Machine-learning estimates, not calculations

diamond cubic Si (space group Fd3̄m), F_Si–In_Si pair | ML-HSE06 (remark: shallow levels aren't counted) | E(0/-) - E_VBM: 1.11 eV
α-Al₂O₃, F_O–Cuᵢ pair | ML-predicted HSE06 | association energy ((F_O-Cuᵢ)[3+] from F_O[+] + Cuᵢ[2+], isolated defects minus complex): -0.74 eV
tetragonal O₂Ti (space group P4₂/mnm), F hopping between interstitial positions, rutile, charge state -1 | ML-estimated r²SCAN | migration barrier: 0.48 eV
2H-MoS2 (space group P63/mmc), Be on Mo's site next to interstitial O | ML-HSE06 | association energy ((Be_Mo-Oᵢ)[3-] from Be_Mo[3-] + Oᵢ[0], isolated defects minus complex): 0.28 eV
4H-CSi, Pt_Si–Niᵢ pair | ML-predicted HSE06 | association energy ((Pt_Si-Niᵢ)[2+] from Pt_Si[+] + Niᵢ[+], isolated defects minus complex): 0.62 eV
polar orthorhombic HfO₂ (space group Pca2₁), Lu_Hf–Ta_Hf pair | surrogate HSE06 | association energy (neutral defects, isolated defects minus complex): 4.35 eV
cubic SeZn (space group F4̄3m), diffusion of the Re_Zn-V_Zn complex, zinc-blende, charge state 0 | ML-r²SCAN | migration barrier: 1.83 eV
monoclinic GaInO₄Zn (space group P2/m), Al_Zn–Na_In pair, atomically ordered alloy | ML-predicted HSE06 (remark: shallow levels aren't counted) | E_CBM - E(+/0): 2.72 eV